| crystal | space group | system | functional | remark | result |
|---|---|---|---|---|---|
| ZnTe/In0.75Al0.25As0.9375Sb0.0625 on InAs(110) | - | - | ML-HSE06 with spin–orbit coupling | this method failed a lab check | valence band step from In0.75Al0.25As0.9375Sb0.0625 to ZnTe -0.1 eV |
| FeCo2As3(021) slab | Cmmm, #65 | - | ML-r2SCAN meta-GGA | - | work function 4.9 eV |
| Cs2SnF4 | Cmcm, #63 | - | ML-r2SCAN meta-GGA | - | modulus of rigidity 8 GPa |
| palladium containing dissolved cadmium at 900 kelvin | - | - | ML-r2SCAN meta-GGA | - | Gibbs free energy of grain boundary segregation -0.1 eV |
| nickel(001)/Ti-terminated 211 MAX-type Ti2GaC(0001) interface | - | - | ML-r²SCAN+rVV10 | this method failed a lab check | W_sep 5.6 J m⁻² |
| Rb2OSeCl4 | Cmcm, #63 | Rb–Cl antisite pair, charge: 0 | ML-r2SCAN meta-GGA | - | swap energy ΔE_swap for two nearby atoms 2.5 eV |
| PdSn/cadmium telluride (001) interface | - | - | ML-r2SCAN meta-GGA | - | interfacial energy γ 0.7 J m⁻² |
| LiBaAlAs2 | C2/m | - | ML-r2SCAN meta-GGA | - | K_0 45 GPa |
| BaLa16Eu7Ge2Sb14 | P4/mbm, #127 | - | ML-r²SCAN+rVV10 | - | bare plasma frequency ω_pl 1.0 eV |
| Rb6IF5 | C2/m | - | ML-r²SCAN+rVV10 | - | electron effective mass 0.5 m_0 |
| TiRe6Tc2O18 | P2_1/c, #14 | - | ML-r²SCAN+U+rVV10 | without LO-TO splitting | highest phonon wavenumber at q = 0 (without LO–TO splitting) 806 1/cm |
| Ni2CdGa | Pmm2, #25 | - | ML-r2SCAN meta-GGA | - | formation energy -0.2 eV atom⁻¹ |
| LiCu3Al4Te8 | P-4, #81 | neutral Li vacancy defect (VLi), Li-rich | ML-r2SCAN meta-GGA | - | energy of formation 1.5 eV |
| CsGe2P3 | C2/c | temperature: 300 | ML-r2SCAN meta-GGA | - | isotopically pure average lattice thermal conductivity at room temperature (r2SCAN, BTE) 2.5 W/m·K |
| SrW2O4(PO4)2 | P2_1/c, #14 | at 300 K | ML-r2SCAN meta-GGA | - | κ_L (isotopically pure) 1.6 W/m·K |
| BaTi0.5Ge0.5O3/lead titanate heterojunction on a (001) KNbO3 substrate | - | - | an ML model of a dielectric-dependent hybrid with spin–orbit coupling | this method failed a lab check | conduction band step from BaTi0.5Ge0.5O3 to PbTiO3 -0.9 eV |
| bilayer PtTaS4 | - | - | ML-r²SCAN+rVV10 | this method failed a lab check | work of separation W_sep 0.34 J m⁻² |
| Ba3Sr2Be5Te10 | P-4 | interstitial Te | ML-HSE06 hybrid DFT | further charges may be stable | ε(+1/0) − E_v 0.4 eV |
| InGaP (In fraction 0.1875)/GaAsP (P fraction 0.375) heterojunction on a (001) AlP0.625Sb0.375 substrate | - | - | ML-HSE06 with spin–orbit coupling | this method failed a lab check | valence band step from GaAs0.625P0.375 to In0.1875Ga0.8125P -0.2 eV |
| rhombohedral germanium telluride (11-20) covered by tin dioxide (100) | - | - | ML-r²SCAN+rVV10 with HSE06 band edges | - | valence band step from GeTe to SnO2 -3.4 eV |
| Cs4CuGaTe4 | I-4, #82 | - | ML-r²SCAN+rVV10 | - | formation energy -0.9 eV atom⁻¹ |
| SrTl(110) grown on tin dioxide (100) | - | - | ML-r²SCAN+rVV10 | this method failed a lab check | W_sep 2.0 J m⁻² |
| SrAgInTe3 | Pnma, #62 | Te vacancy defect (VTe), in the growth that favours it most | ML-r²SCAN+rVV10 with HSE06 band edges | further charges may be stable | formation energy (E_F = E_g/2) 1.5 eV |
| KAlV2O7 | P212121 | - | ML-HSE06 hybrid DFT | - | estimated band gap 4.7 eV |